Estimates, from a fitted model

For each compound: ML-estimated E_g [electronvolts]; ML-estimated high-frequency dielectric constant
Na2.37K0.63YBr6 (P21/c), 4.99 2.9
La₂C₃N₆, 3.99 4.3
GaC₈NO₈, 3.91 2.6
Sr₂ZrRuO₆, 1.02 5.4
PrV₆InO₁₈, 2.44 4.1
Sr0.96Ba0.04Fe2As2, 0.29 13
Ta2H15Se6Cl7, 2.57 3.6
Cs₃In₀.₁₂Bi₁.₈₈, 0.30 9
CdCa₃(TeCl₂)₂, 3.25 4.2
AgSeO₄, 1.20 5.6
Sr₂CdMoS₆, 1.73 6.4
Cu₁.₈Fe₀.₂O, 2.26 7.0
K₃Cr₂P₃O₁₂, 2.93 2.8
K₃Nb₂GeSe₁₁, 1.53 6.1
V₂Ni₄Ge₂O₁₃, 2.38 4.2
RbYRuO₄, 0.91 5.0
Rb₂CdGe₂S₆, 2.86 4.2
Cu1.8Li0.2ZnSnS4, 1.47 7.1
CaSnS3, 1.77 6.5
Cs2AgBi0.4Sb0.6Br6, 2.14 4.9
KBiTe₂, 0.58 12
EuAl2Te4, 1.87 6.6
CsNaBr₂, 6.57 2.6
BaGeSe₃, 1.96 5.9